Predictions of a model fitted to DFT for real and hypothetical materials (not first-principles results).

an ML model of a dielectric-dependent hybrid with spin–orbit coupling run on interface of PbTiO3 with BiAl0.5Ga0.5O3, coherently strained to (001)-oriented LaAlO3 (remark: this method failed a lab check) finished: hole barrier from the first layer into the second = 0.38 eV